Estimates for ideal, clean interfaces

Crystal	Theory	Remark	Work of interfacial separation per unit area [J/m2]
Bi(0001) on Ni2B(112) (CuAl2 structure)	ML-r2SCAN+rVV10	this method has passed no lab check, and failed one on pairs that react	1.9